Learned estimates of DFT results for known or invented materials:

We ran ML-r2SCAN+U on Mn1 O24 Pb1 Sr7 Ti7 [R3m] and found that its second-order elastic constant C13 is 97 GPa.

We ran ML-r2SCAN+rVV10 on ZnSiTe3 [R-3] and found that its second-order elastic constant C13 is 8 GPa.

We ran ML-DFT (r2SCAN) on B4 Ir3 Mn2 Y2 [Fmmm] and found that its second-order elastic constant C13 is 105 GPa.

When Rb2NbF7 [C2/c] is calculated with ML-DFT (r2SCAN), the second-order elastic constant C13 is 18 GPa.

We ran ML-r2SCAN+rVV10 on CuAl5Te8 [P-42m] and found that its second-order elastic constant C13 is 26 GPa.

We ran ML-DFT (r2SCAN) on Cu1 Hf5 Mn4 [P4/mmm] and found that its second-order elastic constant C13 is 72 GPa.

We ran ML-DFT (r2SCAN) on SrCa4EuIn8PdPt [Immm] and found that its second-order elastic constant C13 is 31 GPa.

We ran ML-DFT (r2SCAN) on Lu2 Sn2 Sr1 [C2/m] and found that its second-order elastic constant C13 is 26 GPa.

We ran ML-DFT (r2SCAN) on Al2 Ni21 Rh3 Si6 [P2/m] and found that its second-order elastic constant C13 is 155 GPa.

When Ir3 Ti2 Y1 [P4/mmm] is calculated with ML-DFT (r2SCAN), the second-order elastic constant C13 is 137 GPa.

We ran ML-DFT (r2SCAN) on Ge1 Li2 Na4 S2 Sb1 [Pm] and found that its second-order elastic constant C13 is 15 GPa.

When Zn3HgSe4 [Pmn21] is calculated with ML-r2SCAN+rVV10 and r2SCAN, the second-order elastic constant C13 is 40 GPa.

We ran ML-DFT (r2SCAN) on Al1 Mo5 Ti4 Zn2 [I4/mmm] and found that its second-order elastic constant C13 is 121 GPa.

We ran ML-r2SCAN+rVV10 on Ca3 Ga2 La6 P4 Sb6 [P-3m1] and found that its second-order elastic constant C13 is 35 GPa.

When Ag7 Ba2 Ca3 [P-62m] is calculated with ML-DFT (r2SCAN), the second-order elastic constant C13 is 25 GPa.

We ran ML-DFT (r2SCAN) on Ag2 Br1 N3 Na2 O8 [Fdd2] and found that its second-order elastic constant C13 is 20 GPa.

When Ga1 Ir8 Ni1 Pt7 Rh7 [P-62m] is calculated with ML-DFT (r2SCAN), the second-order elastic constant C13 is 202 GPa.

When Au2 Ba1 Ge1 In1 [P4/nmm] is calculated with ML-DFT (r2SCAN), the second-order elastic constant C13 is 59 GPa.

We ran ML-DFT (r2SCAN) on B1 Ge2 Mn2 Mo2 [C2/m] and found that its second-order elastic constant C13 is 86 GPa.

When CsRu3O6 [P21/m] is calculated with ML-DFT (r2SCAN), the second-order elastic constant C13 is 35 GPa.

We ran ML-r2SCAN+rVV10 on Rb1 S3 Si1 [Cc] and found that its second-order elastic constant C13 is 10 GPa.

When Hf3 Nd1 Ti1 [I4mm] is calculated with ML-DFT (r2SCAN), the second-order elastic constant C13 is 58 GPa.

We ran ML-r2SCAN+rVV10 on LaBi2Mg2O4Se2 [I4/mmm] and found that its second-order elastic constant C13 is 34 GPa.

We ran ML-DFT (r2SCAN) on TaRuAs2 [Pmn21] and found that its second-order elastic constant C13 is 132 GPa.